Machine-learning estimates, not calculations

W (110) bonded to TaN (10−11) (ε-TaN structure)
functional: ML-predicted r2SCAN+rVV10
remark: this method has passed no lab check, and failed one on pairs that react
interfacial work of separation: 4.29 J m⁻²

NbSi2 (10-11)/Au (111)
functional: ML-predicted r2SCAN+rVV10
interfacial work of separation: 2.74 J m⁻²

Ar (111)/In6WO12 (0001)
functional: ML-predicted r2SCAN+rVV10
interfacial work of separation: 0.16 J m⁻²

Al (111) bonded to WB (110) (α-MoB type)
functional: ML-predicted r2SCAN+rVV10
remark: this method has passed no lab check, and failed one on pairs that react
interfacial work of separation: 2.74 J m⁻²